Estimated by a model fitted to DFT

HfO2 [Pca21], W on Hf's site next to W on Hf's site by ML-HSE06 hybrid DFT (remark: shallow levels aren't counted) => charge-state transition level (+3/+2) referenced to the VBM 2.81 eV